# A fitted model's guesses (not first-principles results)

Cs₉Hf₂Zn₂Ag₃Bi₄Te₇ [P1̄, #2] by ML-r²SCANh → predicted band gap 1.80 eV
CaS [Fm3̄m, #225], interstitial platinum atom, optimal growth conditions for forming the defect by ML-r²SCAN with HSE06 band edges (remark: further charges may be stable) → E_form (E_F at midgap) 3.64 eV
Ni₄CoO₈ [C2/m, #12] by ML-r²SCAN+U (remark: without LO-TO splitting) → top zone-centre optical mode 669 cm-1
AgInS₂ [I4̄2d, #122], manganese-on-indium substitution by ML-HSE06 (remark: further charges may be stable) → (0/−) charge transition level above the VBM 0.37 eV
Mo with Zr in solid solution (450 K) by ML-r2SCAN → ΔG_seg at grain boundaries -0.66 eV
Pt₃Rh₂In₃ [P6̄2m, #189] by ML-r2SCAN → plasma energy ħω_p 4.13 eV
Tc3Ta on amorphous ZrO2 by ML-r2SCAN (remark: a learned potential made the glass; this method failed a lab check) → effective work function 4.14 eV
La₄Ag₃Au [Pmmm, #47] by ML-r2SCAN → predicted band gap 0.00 eV